Approximate values: calculated results with some random noise added.

Result for tantalum hopping between interstitial positions in bixbyite scandium(III) oxide (net charge +5) (remark: r2SCAN's barrier changed by -0.33 eV from the smaller supercell to the larger, so it may not be converged in the cell's size), approximate hybrid DFT (HSE06) level, barrier to long-range migration in three dimensions: about 3.0 eV.
[approximate DFT (r2SCAN)] The solute–vacancy pair binding energy (negative = repulsive) for vacancy-mediated vanadium diffusion on the platinum sublattice in fcc platinum (remark: In r2SCAN the guest polarises the host, so that the supercell has 14 Bohr magnetons at the lowest form, and 4 at the saddle) is about 0.1 eV.
For reference, the approximate hybrid DFT (HSE06) binding energy of the complex for neutral defects (energy released on pairing) for an aluminum-on-silicon substitution next to hydrogen in an interstitial position in hafnon (hafnium(IV) silicate) is 6.10 eV.
The approximate HSE06 + spin-orbit coupling prediction for the CBO (Al<sub>0.375</sub>Ga<sub>0.625</sub>As<sub>0.5</sub>P<sub>0.5</sub> − GaAs<sub>0.5</sub>P<sub>0.5</sub>) of the GaAsP (50% P)–Al<sub>0.375</sub>Ga<sub>0.625</sub>As<sub>0.5</sub>P<sub>0.5</sub> heterointerface, pseudomorphic on GaAs<sub>0.5</sub>P<sub>0.5</sub>(110) is about -0.2 eV.
Within approximate hybrid DFT (HSE06), the change in the band discontinuities ΔE<sub>v</sub> and ΔE<sub>c</sub> (In<sub>0.5</sub>Al<sub>0.5</sub>As minus InP) for a substitutional N impurity (As or P site) at the In<sub>0.5</sub>Al<sub>0.5</sub>As/InP(001) interface (1.43×10¹⁴ cm⁻²) comes to about -0.02 eV.
Our approximate hybrid DFT (HSE06) estimate of the metastable (0/+) charge transition level below the CBM for a fluorine-on-oxygen substitution next to hydrogen in an interstitial position in cubic yttrium(III) oxide is about 4.0 eV.
The short answer is that the approximate hybrid DFT (HSE06) binding energy of the complex for neutral defects (energy released on pairing) for a hafnium-on-aluminum substitution next to a vacancy on the aluminum sublattice in theta-aluminium oxide is about 4.98 eV.
Entry for a magnesium-on-silicon substitution next to a zirconium-on-silicon substitution in alpha-quartz silicon(IV) oxide (P3<sub>2</sub>21) (remark: Mg_Si–Zr_Si(0) has rearranged away from the named sites; the host may rearrange around Mg_Si–Zr_Si(0); the host may rearrange around Mg_Si(0)): approximate hybrid DFT (HSE06) binding energy of the complex for neutral defects (energy released on pairing) = about 2.34 eV.
The (-/0) charge transition level above the VBM that approximate DFT (r2SCAN) assigns to an aluminum substitutional next to a gold substitutional in diamond cubic elemental silicon is about 0.07 eV.
Result for a Σ13(320) grain boundary in Mo, second form, with C in hole 1 and O in hole 2, approximate DFT (r2SCAN) level, mean segregation energy ΔE<sub>seg</sub> per point defect: about -2.2 eV.
The approximate DFT (r2SCAN) functional places the VBO (Ge − Si<sub>0.25</sub>Ge<sub>0.75</sub>) for the interface of Ge on Si0.25Ge0.75(001) (remark: the alloy is an ordered stand-in) at 0.2 eV.
[approximate DFT (r2SCAN)] The lowest energy found relative to the nearest-neighbour configuration for defects 4.05 Å apart in charge state -3 for a magnesium-on-zirconium substitution next to a nitrogen-on-oxygen substitution in monoclinic zirconium oxide (P2<sub>1</sub>/c) is -0.07 eV.
The approximate DFT (r2SCAN) number for the barrier to long-range migration in three dimensions of tantalum hopping between interstitial positions in α-quartz germanium oxide (net charge +5) (remark: r2SCAN's barrier changed by +0.38 eV from the smaller supercell to the larger, so it may not be converged in the cell's size) is about 2.11 eV.
Approximate DFT (r2SCAN) predicts the shift in band alignment of GaAs with respect to germanium for interstitial O at the GaAs/Ge(001) interface (0.78×10¹⁴ cm⁻²) (remark: a nearly equal site gives another shift) to be 0.04 eV.
We consider a tin substitutional next to iron in an interstitial position in c-elemental silicon, for which the approximate hybrid DFT (HSE06) binding energy of the complex for neutral defects (energy released on pairing) is -0.04 eV.
